Predictions of a model fitted to DFT for real and hypothetical materials (not calculations):

Crystal  Symmetry  Functional  Estimated E_gap [eV]
Ta5GaN2  Immm, No. 71  ML-r²SCAN  0.00
CrCo4Rh5  P4/mmm, No. 123  ML-r²SCAN  0.00